Rough figures, taken from calculations and perturbed at random.

The predicted CBO (ZnS − Bi2Ti4O11) for F-43m ZnS(100) on C2/c Bi2Ti4O11(100), using approximate r2SCAN+rVV10 with HSE06 band edges, is about 0.88 eV.
According to approximate r2SCAN+rVV10 with HSE06 band edges, the CBO (LaTaO4 − OsAs2) for the P21/c LaTaO4 (001)/Pnnm OsAs2 (010) heterojunction equals 0.69 eV.
Our approximate r2SCAN+rVV10 with HSE06 band edges estimate of the CBO (InP − Y3TaO7) for the F-43m InP (110)/C2221 Y3TaO7 (100) heterojunction is about -1.75 eV.
Going by approximate r2SCAN+rVV10 with HSE06 band edges, the CBO (TlF3 − SrO) for the Pnma TlF3 (101)/Fm-3m SrO (100) heterojunction should be about -4.3 eV.
In the case of P-4m2 AlInAs2(100) [zincblende (110)] on Pbcn Rh2S3(100), the CBO (AlInAs2 − Rh2S3) from approximate r2SCAN+rVV10 with HSE06 band edges is about 0.3 eV.
Based on approximate r2SCAN+rVV10 with HSE06 band edges, the CBO (BN − Y2Si2O7) for the P63/mmc BN (0001)/C2/m Y2Si2O7 (110) heterojunction is estimated at -0.64 eV.
For the CBO (Si − KPrO2) of the Fd-3m Si (110)/R-3m KPrO2 (10-14) heterojunction (remark: 4f levels left out), approximate r2SCAN+rVV10 with HSE06 band edges yields -2.33 eV.
In the case of the F-43m TaRuSb (110)/P21/c As2Se3 (010) heterojunction, the CBO (TaRuSb − As2Se3) from approximate r2SCAN+rVV10 with HSE06 band edges is about -0.44 eV.
Going by approximate r2SCAN+rVV10 with HSE06 band edges, the CBO (TaRuSb − ZrO2) for the F-43m TaRuSb (110)/P42/nmc ZrO2 (100) heterojunction should be -1.03 eV.
The approximate r2SCAN+rVV10 with HSE06 band edges result for the CBO (Sb2Se3 − KPrO2) of the Pnma Sb2Se3 (101)/R-3m KPrO2 (10-14) heterojunction (remark: 4f levels left out) is about -2.77 eV.
With exchange and correlation described by approximate r2SCAN+rVV10 with HSE06 band edges, the CBO (RbErS2 − SrMoO4) for the R-3m RbErS2 (0001)/I41/a SrMoO4 (112) heterojunction (remark: 4f levels left out) is 3.15 eV.
Method: approximate r2SCAN+rVV10 with HSE06 band edges; property: CBO (NdS2 − Bi4Te3); structure: P21/c NdS2(100) on R-3m Bi4Te3(10-11) (remark: 4f levels left out); value: about 0.16 eV.
Density functional theory with approximate r2SCAN+rVV10 with HSE06 band edges puts the CBO (Li3TaO4 − BaTe3) for C2/c Li3TaO4(20-1) on P-421m BaTe3(100) at about 1.5 eV.
Result for the Pnma MoO3 (100)/P63/mmc SrCuAs (10-10) heterojunction, approximate r2SCAN+rVV10 with HSE06 band edges level, CBO (MoO3 − SrCuAs): about -0.13 eV.
For Pmn21 Cu2MgSiS4(110) on Pnma SrCaGe(101), the CBO (Cu2MgSiS4 − SrCaGe) at the approximate r2SCAN+rVV10 with HSE06 band edges level of theory is about 0.45 eV.
What does approximate r2SCAN+rVV10 with HSE06 band edges give for the CBO (Dy2O3 − SrTiO3) of Ia-3 Dy2O3(110) on Pm-3m SrTiO3(110) (remark: 4f levels left out)? 2.7 eV.
For the CBO (SnO2 − AlInP2) of the P42/mnm SnO2 (100)/P-4m2 AlInP2 (112) [zincblende (110)] heterojunction, approximate r2SCAN+rVV10 with HSE06 band edges yields about -2.04 eV.
Estimated CBO (InGaAs2 − ScVO4) for P-4m2 InGaAs2(112) [zincblende (110)] on I41/amd ScVO4(101) (approximate r2SCAN+rVV10 with HSE06 band edges): -0.1 eV.
